formula, symmetry, case, theory, remark, formation energy with Fermi level in mid gap [eV]
barium aluminate, P6₃, "S on the O site, in the growth that favours it most", ML-r2SCAN with HSE06 band edges, further charges may be stable, 1.43
RuPS, P2₁/c, "N on the S site, in the growth that favours it most", ML-r2SCAN with HSE06 band edges, further charges may be stable, 2.91
lead titanate, P4mm, "Tl on the Pb site, in the growth that favours it most", ML-r2SCAN with HSE06 band edges, further charges may be stable, 0.00
BaMgF4, Cmc21, "interstitial H, in the growth that favours it most", ML-r2SCAN with HSE06 band edges, further charges may be stable, 1.15